Machine-learning estimates, not calculations

Formula, Space group, System, Theory, Remark, Result
wurtzite AlN, -, Mg_Al substitutional defect and a single Sn atom replacing Al side by side, ML-HSE06, -, binding energy for all-neutral constituents 4.58 eV
silicon, -, "Y_Si-V_Si pair, q = +1", estimated r2SCAN, -, hopping barrier for long-range diffusion 2.53 eV
wurtzite ZnO, -, Lu_Zn-Zn_i pair, ML-HSE06, shallow levels aren't counted, transition level for +3/+1 relative to the VBM 2.21 eV
h-BN, P63/mmc, Ca_B-In_B complex, estimated HSE06, shallow levels aren't counted, energy of the +1/0 transition above the valence band top 1.61 eV
HfZrO4, Pc, "nearest-neighbor pair of a vacant Zr site and Y substituting for Hf, an ordered alloy", estimated HSE06, shallow levels aren't counted, thermodynamic 0/-1 level above the valence band 1.04 eV
HfO2, Pca21, Se atom occupying an O site paired with a W_Hf substitution, ML-predicted HSE06, shallow levels aren't counted, +8/+6 charge-state transition energy above the VBM 0.31 eV
zinc-blende BAs, -, Ni on interstitial sites carrying total charge +2, surrogate r2SCAN, -, energy barrier for diffusion (excluding formation) 1.87 eV
4H-SiC, -, magnesium atom occupying a silicon site next to substitutional platinum on the carbon sublattice, surrogate HSE06, -, binding energy of the complex formed via Mg_Si(-1) + Pt_C(+1) → Mg_Si–Pt_C(0) 2.9 eV